Approximate values from a learned model for known or invented materials (not first-principles results)

We ran ML-r²SCAN on Rb2Ag2PaTe4 in C2/m and found that its electronic permittivity by r2SCAN is 6.62.
When Cu3Au(111) on LaScO3(001) (orthorhombic perovskite structure) is calculated with ML-r²SCAN+rVV10 (remark: this method failed a lab check), the work of separation is 1.13 J/m².
We ran ML-r²SCAN+rVV10 on amorphous La79C21 oxynitride with 63% N (remark: a learned potential made the glass) and found that its Young's modulus is 67 GPa.
We ran ML-PBEsol + spin-orbit coupling on YZnSn2 in P4/nmm and found that its phonon-limited resistivity at 300 K is 30.6 μΩ cm.
We ran ML-r²SCAN on a (001) slab of SrTi3O9 in P2_1/m and found that its surface energy is 0.49 J/m².
When Rb4SrLi2I5Br3 in Imm2 is calculated with ML-r²SCAN and r²SCAN+rVV10, the static dielectric constant is 6.01.
We ran ML-HSE06 on B6H6MgClO4 in Cmcm and found that its estimated band gap is 5.48 eV.
We ran ML-r²SCAN on Rb6CaCl8 in Fm-3m and found that its estimated band gap is 5.57 eV.
We ran ML-r²SCAN with HSE06 band edges on antisite S on the Al sublattice (SAl) in ZnAl4S7 in Pmn2_1 (remark: further charges may be stable) and found that its transition level above valence band (0/-1) is 1.59 eV.
When a (10-12) slab of NbMoSn2 in P-3m1 is calculated with an ML model of the study of adsorption in HSE06+D4 (starting from r²SCAN's structures), the adsorption energy of H by HSE06+D4 is -0.77 eV.
We ran ML-HSE06 + spin-orbit coupling on the interface of Mg0.0625Cd0.9375S with Hg0.125Zn0.875Se0.3125Te0.6875 grown on InP(110) (remark: this method failed a lab check) and found that its hole barrier from the first layer into the second is -1.42 eV.
When GeSe monolayer on a Mo(110) electrode is calculated with ML-r²SCAN+rVV10, the unrelaxed work of separation is 4.15 J/m².